Estimated by a model fitted to DFT

ML-predicted r2SCAN+rVV10 gives I-4 Ni3P(101) on I4/mmm VNi3(112) a work of separation of 4.26 J/m².
ML-predicted r2SCAN+rVV10 predicts that P-62m Pd2Si(0001) on R-3m NaTmS2(0001) (remark: this method failed a lab check: work of separation) has a work of separation of 0.75 J/m².
ML-predicted r2SCAN+rVV10 gives cubic Hg3S2Cl2(100) deposited on cubic ScNiBi(100) a work of separation of 1.84 J/m².
ML-predicted r2SCAN+rVV10 gives CsCl-type NdZn(100) deposited on cubic lanthanum nitride (100) (remark: this method failed a lab check: work of separation) a work of separation of 2.17 J/m².
ML-predicted r2SCAN+rVV10 predicts that tetragonal potassium azide (100) deposited on zircon-type calcium chromate (100) has a work of separation of 0.73 J/m².
ML-predicted r2SCAN+rVV10 gives tantalum nitride (10-10) (P-62m) deposited on hexagonal LaGa2(10-11) a work of separation of 2.75 J/m².
ML-predicted r2SCAN+rVV10 predicts that Fe(110) on RuO2(100) (rutile structure) (remark: this method has passed no lab check, and failed one on pairs that react) has a work of separation of 3.78 J/m².
ML-predicted r2SCAN+rVV10 gives rhombohedral arsenic(0001) deposited on hexagonal tantalum diboride (0001) a work of separation of 2.21 J/m².